Surrogate-model predictions

ML-HSE06 run on wurtzite GaN, Ga_i-Ga_i complex finished: stabilization energy of the pair in Ga_i(+1) + Ga_i(+1) + 2 e⁻ → Ga_i–Ga_i(0) = 1.37 eV
ML-predicted HSE06 run on 3C-SiC, Pt on Si's site next to Zn on Si's site finished: binding energy associated with Pt_Si(0) + Zn_Si(0) → Pt_Si–Zn_Si(0) = 0.88 eV
ML-estimated HSE06 run on monoclinic HfO2 (P21/c), F_O substitutional defect and a single Fe interstitial side by side finished: energy lowering upon pairing, F_O(+1) + Fe_i(+2) → F_O–Fe_i(+3) = -0.39 eV